Estimates for ideal, clean interfaces

Formula, Theory, Remark, Ideal work of separation (W_sep) [J m⁻²]
Au(100) deposited on MnGa(001), ML-predicted r2SCAN+rVV10, -, 3.54
Ir3Si(110) deposited on BiF3(101), ML-predicted r2SCAN+rVV10, this method failed a lab check: work of separation, 1.16